{"formula": "Cu8Fe3Zn4SrTe16(102) slab", "sg": "I-42m, No. 121", "xc": "an ML model of the study of adsorption in HSE06 (starting from r²SCAN's structures)", "adsorption energy of S by HSE06 [eV]": 0.17}
{"formula": "sodium yttrium indium selenide (Na2YInSe4)", "sg": "P2/c, No. 13", "xc": "ML-r2SCAN", "mean electron mass [electron masses]": 0.43}
{"formula": "Ti with V in solid solution (550 K)", "xc": "ML-r2SCAN", "free energy of segregation to grain boundaries [eV]": -0.24}
{"formula": "zinc bismuth sulfide (Zn3Bi4S9)", "sg": "C2/m, No. 12", "case": "(001) surface plane", "xc": "ML-r²SCAN+rVV10", "surface energy [J/m²]": 0.35}